These calculated values have been blurred a little, so none is exact

| formula | symmetry | system | theory | remark | result |
|---|---|---|---|---|---|
| Hf0.5Zr0.5O2 in hafnia's polar orthorhombic form, with Hf and Zr in alternate (001) planes | - | Sr on the Hf sublattice immediately neighbouring the Si_Hf substitutional defect | approximate HSE06 | - | binding energy (positive if they attract) (Si_Hf(0) + Sr_Hf(-2) → Si_Hf–Sr_Hf(-2)) 0.73 eV |
| monoclinic HfO2 | - | complex of carbon replacing an oxygen atom and a silicon atom occupying a hafnium site | approximate HSE06 | - | ε(+3/+2) above the valence band maximum 2.64 eV |
| β-Si3N4 | - | complex of Hf in place of one Si atom and substitutional Si on the N sublattice | approximate HSE06 | - | charge-conserving binding energy for Hf_Si(-1) + Si_N(-1) → Hf_Si–Si_N(-2) 0.06 eV |
| 2H-MoS2 | - | F on S's site next to Se on S's site | approximate HSE06 | F_S–Se_S(-1) has its parts in two layers | defect-pair binding energy for F_S(-1) + Se_S(0) → F_S–Se_S(-1) 0 eV |
| bulk hexagonal BN | - | Ag on interstitial sites in charge state +1 | approximate HSE06 | - | long-range migration barrier (within the (0 0 1) plane) 0.29 eV |
| hafnon, HfSiO4 | - | F on O's site next to P on Si's site | approximate HSE06 | some electrons of F_O–P_Si(-6) may be the host's own; F_O–P_Si(-6) may not be converged; the host may rearrange around F_O–P_Si(-6) | location of ε(-4/-6) above the valence band edge 7.6 eV |
| 4H-SiC | - | nearest-neighbour pair of the Cl-on-C substitution and the B-on-C substitution | approximate HSE06 | - | defect-pair binding energy for B_C(-1) + Cl_C(+1) → B_C–Cl_C(0) 1.13 eV |
| C | Fd-3m | Al on C's site next to P on C's site | approximate HSE06 | - | transition level below conduction band (+1/0) 4.06 eV |
| wurtzite ZnO | - | zinc vacancy beside sulfur in place of one oxygen atom | approximate HSE06 | S_O–v_Zn can rearrange into a lower defect | binding energy (positive if they attract) (S_O(0) + v_Zn(0) → S_O–v_Zn(0)) 1.95 eV |
| zinc-blende SiGe | - | B at a Ge site paired with a Ge vacancy, an ordered alloy | approximate HSE06 | B_Ge–v_Ge(-1) can rearrange into a lower defect; B_Ge–v_Ge(-2) can rearrange into a lower defect | -1/-2 charge-state transition energy above the VBM 0.98 eV |
| monoclinic ZrO2 | P21/c | C occupying one O site immediately neighbouring a single F interstitial | approximate HSE06 | C_O–F_i(+4) can rearrange into a lower defect; C_O–F_i(+3) can rearrange into a lower defect; C_O–F_i can rearrange into a lower defect | transition level for +4/+3 relative to the VBM 1.37 eV |
| zinc-blende GaP | - | first-neighbour pair formed by a vacant Ga site and Zn substituting for Ga | approximate HSE06 | Zn_Ga–v_Ga(0) can rearrange into a lower defect; the host may rearrange around Zn_Ga–v_Ga(0); Zn_Ga–v_Ga can rearrange into a lower defect; v_Ga can rearrange into a lower defect | neutral binding energy 0.76 eV |